Answer: the room-temperature ML-estimated work function of CuAu2O4 is 7.31 eV.
Answer: the room-temperature ML-estimated incompressibility of Ti0.8Au0.2 is 133 GPa.
Answer: the room-temperature ML-estimated highest phonon frequency of TiGdS3 is 442 cm⁻¹.
Answer: the room-temperature ML-estimated longitudinal sound speed of RhBiY is 3953 m/s.
Answer: the room-temperature ML-estimated Young's modulus of Pt2LuP2 is 150 GPa.
Answer: the room-temperature ML-estimated volume per atom of GaSr2BaO4Cl is 17.24 Å³.
Answer: the room-temperature ML-estimated Debye temperature of ZrSi3O8 is 1027 K.
Answer: the room-temperature ML-estimated thermal conductivity of Sn2InKBr8 is 0.72 W/mK.